Estimated by a model fitted to DFT

## TaGe2(0001) grown on Ti2AlN(0001)
ML-predicted r2SCAN+rVV10 results
work of separation: 5.25 J/m²

## TiIr3(110) grown on NbPd3(001)
ML-predicted r2SCAN+rVV10 results
work of separation: 5.95 J/m²

## Rb2PtS2(011) grown on BiSe2(10-1)
ML-predicted r2SCAN+rVV10 results
work of separation: 0.58 J/m²

## In(110) grown on LuVO4(110)
ML-predicted r2SCAN+rVV10 results
remark: this method failed a lab check: work of separation
work of separation: 0.43 J/m²